# Output of a DFT surrogate for known or invented materials

We ran ML-r2SCAN on glassy Fe0.57Si0.24P0.19 (remark: a learned potential made the glass) and found that its gravimetric density is 6.3 g cm⁻³. When a Se-on-Pd antisite defect in PdSiSe3 (P4/mnc, #128) (growth conditions most conducive to defect formation) is calculated with ML-r2SCAN+rVV10 with HSE06 band edges (remark: further charges may be stable), the defect formation energy E^f for a mid-gap Fermi level is 1.3 eV. We ran ML-r2SCAN+rVV10 on NdZnPO (P4/nmm, #129) and found that its E_f is -2.1 eV atom⁻¹. We ran ML-r2SCAN+rVV10 with HSE06 band edges on a K2O(111)/RuGa2(111) stack and found that its valence-band edge of K2O above that of RuGa2 is -1.9 eV. When a Sr3Sn2O7(100)/AlAs(110) stack is calculated with ML-r2SCAN+rVV10 with HSE06 band edges, the valence-band edge of Sr3Sn2O7 above that of AlAs is -2.5 eV. When the HfRu4Pb2(001) surface (Pnnm, #58) is calculated with ML-r2SCAN, the specific surface energy is 0.3 J m⁻². When the (221) surface of SnGe4P4W2 (P4/mbm) is calculated with ML-r2SCAN, the specific surface energy is 0.9 J m⁻². We ran ML-r2SCAN on K2ZrO3 (potassium metazirconate) (Cmcm, #63) and found that its static dielectric constant κ is 12.